A fitted model's guesses for possibly hypothetical materials.

Q: What does ML-r2SCAN meta-GGA give for Y3BeBS7 (P63)?
A: The phonon contribution to the Helmholtz free energy (T = 298 K) is 13 meV atom⁻¹.

Task: estimate the ML-r2SCAN meta-GGA result for LuMg2Mo3O13 (Pbca).
Answer: phonon contribution to the Helmholtz free energy (T = 298 K) 38 meV atom⁻¹

Task: estimate the ML-r2SCAN meta-GGA result for CsRb2La4Gd2F21 (P1).
Answer: phonon contribution to the Helmholtz free energy (T = 298 K) -4 meV atom⁻¹

Q: What does ML-r2SCAN meta-GGA give for Ca3Cu2Zn2As4 (P-3m1)?
A: The phonon contribution to the Helmholtz free energy (T = 298 K) is -27 meV atom⁻¹.

Task: estimate the ML-r2SCAN meta-GGA result for ScAl2 (I41/amd).
Answer: phonon contribution to the Helmholtz free energy (T = 298 K) 10 meV atom⁻¹

Q: What does ML-r2SCAN meta-GGA give for CaMn5Al7 (Imm2)?
A: The phonon contribution to the Helmholtz free energy (T = 298 K) is 5 meV atom⁻¹.

Task: estimate the ML-r2SCAN+rVV10 result for BaYS2F (P4/mmm).
Answer: phonon contribution to the Helmholtz free energy (T = 298 K) -30 meV atom⁻¹

Task: estimate the ML-r2SCAN meta-GGA result for Ca2Ge3O8 (C2/m).
Answer: phonon contribution to the Helmholtz free energy (T = 298 K) 53 meV atom⁻¹

Q: What does ML-r2SCAN+U give for RbCr(SO4)2 (P-3)?
A: The phonon contribution to the Helmholtz free energy (T = 298 K) is 64 meV atom⁻¹.

Task: estimate the ML-r2SCAN+rVV10 result for Zn2Sn2SbAs3 (C2).
Answer: phonon contribution to the Helmholtz free energy (T = 298 K) -35 meV atom⁻¹

Q: What does ML-r2SCAN+rVV10 give for SnSb14C3 (R3)?
A: The phonon contribution to the Helmholtz free energy (T = 298 K) is -34 meV atom⁻¹.

Q: What does ML-r2SCAN+U+rVV10 give for Cr4OF11 (P1)?
A: The phonon contribution to the Helmholtz free energy (T = 298 K) is 39 meV atom⁻¹.

Q: What does ML-r2SCAN+rVV10 give for Ca6HfTiAs2Se7 (Ima2)?
A: The phonon contribution to the Helmholtz free energy (T = 298 K) is -29 meV atom⁻¹.

Q: What does ML-r2SCAN+U+rVV10 give for NiSb2F12 (P-1)?
A: The phonon contribution to the Helmholtz free energy (T = 298 K) is 24 meV atom⁻¹.

Q: What does ML-r2SCAN meta-GGA give for HoNbO4 (holmium niobate) (P2/c)?
A: The phonon contribution to the Helmholtz free energy (T = 298 K) is 41 meV atom⁻¹.

Task: estimate the ML-r2SCAN+U result for MnAgSnO6 (P42nm).
Answer: phonon contribution to the Helmholtz free energy (T = 298 K) 44 meV atom⁻¹

Q: What does ML-r2SCAN meta-GGA give for La3Y3AlSnO (Fm-3m)?
A: The phonon contribution to the Helmholtz free energy (T = 298 K) is -42 meV atom⁻¹.

Q: What does ML-r2SCAN meta-GGA give for Al31WO48 (R3)?
A: The phonon contribution to the Helmholtz free energy (T = 298 K) is 81 meV atom⁻¹.

Task: estimate the ML-r2SCAN+rVV10 result for CsCu2FCl2 (P21/m).
Answer: phonon contribution to the Helmholtz free energy (T = 298 K) -46 meV atom⁻¹

Task: estimate the ML-r2SCAN meta-GGA result for Ca(IO3)2 (calcium iodate) (Pmc21).
Answer: phonon contribution to the Helmholtz free energy (T = 298 K) 25 meV atom⁻¹

Task: estimate the ML-r2SCAN meta-GGA result for Mg2YCr3Se8 (R-3m).
Answer: phonon contribution to the Helmholtz free energy (T = 298 K) -19 meV atom⁻¹

Q: What does ML-r2SCAN meta-GGA give for Y2Al3 (P-3m1)?
A: The phonon contribution to the Helmholtz free energy (T = 298 K) is -10 meV atom⁻¹.

Q: What does ML-r2SCAN+U give for Ca11Ti3Co4O24 (P2221)?
A: The phonon contribution to the Helmholtz free energy (T = 298 K) is 40 meV atom⁻¹.

Task: estimate the ML-r2SCAN+rVV10 result for Sr5Ca5Mg2Zn3P10 (Cmc21).
Answer: phonon contribution to the Helmholtz free energy (T = 298 K) -13 meV atom⁻¹

Task: estimate the ML-r2SCAN meta-GGA result for Mn5CdAg4Ge2S12 (Pmn21).
Answer: phonon contribution to the Helmholtz free energy (T = 298 K) -22 meV atom⁻¹

Task: estimate the ML-r2SCAN meta-GGA result for MgZnPdO4 (Imma).
Answer: phonon contribution to the Helmholtz free energy (T = 298 K) 51 meV atom⁻¹

Q: What does ML-r2SCAN meta-GGA give for NaAl6InSnSe13 (P-42m)?
A: The phonon contribution to the Helmholtz free energy (T = 298 K) is -23 meV atom⁻¹.

Q: What does ML-r2SCAN+rVV10 give for Cs2KYCl6 (Fm-3m)?
A: The phonon contribution to the Helmholtz free energy (T = 298 K) is -64 meV atom⁻¹.

Task: estimate the ML-r2SCAN+U+rVV10 result for Ca2FeSbO6 (P21/c).
Answer: phonon contribution to the Helmholtz free energy (T = 298 K) 40 meV atom⁻¹

Q: What does ML-r2SCAN meta-GGA give for BiIn(VO4)2 (I-4)?
A: The phonon contribution to the Helmholtz free energy (T = 298 K) is 36 meV atom⁻¹.

Q: What does ML-r2SCAN meta-GGA give for Ba5Si2O8F2 (P21/c)?
A: The phonon contribution to the Helmholtz free energy (T = 298 K) is 17 meV atom⁻¹.

Q: What does ML-r2SCAN meta-GGA give for YIr2B2 (P4/nmm)?
A: The phonon contribution to the Helmholtz free energy (T = 298 K) is 11 meV atom⁻¹.